Surrogate-model predictions (not first-principles results)

Within ML-r²SCAN, Ga6LaPd4 (P-6m2) is found to have a mean imaginary dielectric constant ε₂ due to interband transitions at wavelengths of 800 to 2500 nm of 53. Within ML-r²SCAN, CaHfIn2O6 (R3) is found to have an average sound velocity of 3.4 km/s. Ca2InO6Ta (P21/c) (300 K) was studied in ML-r²SCAN, where its median relaxation time of heat-carrying phonons equals 9 ps. cesium lanthanum double tungstate (CsLaW2O8) (C2/m) was studied in ML-r2SCAN shifted to the HSE06 gap, where its predicted E_onset − Eg equals 0.12 eV. C4H6FKN2O6S (P-1) was studied in ML-r2SCAN+rVV10, where its transverse elastic wave velocity vt equals 2.0 km/s. ReSTe (P-1) was studied in ML-r²SCAN, where its elastic modulus (E) equals 71 GPa. Ba3Ni2O6 (R-3c) was studied in ML-r2SCAN+U, where its stiffness matrix element C33 equals 226 GPa. AlCl13Fe2K3Y (P-1) was studied in ML-r2SCAN+U+rVV10 shifted to the HSE06 gap, where its limiting efficiency of a 0.5-micrometre-thick solar cell based on the direct absorption spectrum equals 0 %.